Surrogate-model predictions

Calculations on the orthorhombic Ba2ZnAs2(010)/cubic SrCl2(110) interface with ML-r2SCAN+rVV10 yield a work of separation of 0.5 J/m².

With ML-r2SCAN+rVV10, we obtain for the cubic PdSb2(100)/hexagonal CrSi2(10-10) interface (remark: this method failed a lab check: work of separation) a work of separation of 2.12 J/m².

With ML-r2SCAN+rVV10, we obtain for the rhombohedral PtCoO2(0001)/tetragonal CdSnAs2(110) interface (remark: this method failed a lab check: work of separation) a work of separation of 3.64 J/m².

Calculations on the cubic PdGa(100)/hexagonal SrIn2P2(0001) interface with ML-r2SCAN+rVV10 (remark: this method failed a lab check: work of separation) yield a work of separation of 1.98 J/m².

With ML-r2SCAN+rVV10, we obtain for the tetragonal MnAl(001)/cubic HfN(100) interface a work of separation of 2.72 J/m².

Calculations on the tetragonal InPS4(100)/tetragonal ZnF2(100) interface with ML-r2SCAN+rVV10 yield a work of separation of 0.43 J/m².

Calculations on the tetragonal Hf3Si2(100)/SiO2(110) (I-42d) interface with ML-r2SCAN+rVV10 (remark: this method failed a lab check: work of separation) yield a work of separation of 2.92 J/m².

Calculations on the orthorhombic AlGaN2(010) [wurtzite (10-10)]/trigonal PtS2(0001) interface with ML-r2SCAN+rVV10 yield a work of separation of 0.47 J/m².